Neural-network predictions (not simulated directly):

ML-r2SCAN+U predicts that the (001) surface plane of VSb2O7 (P2_1) has an occupied surface-state level above the bulk VBM of 0.400 eV.
ML-r²SCAN gives the (110) surface of GdNbO4 (C2/c) an occupied surface-state level above the bulk VBM of 0.126 eV.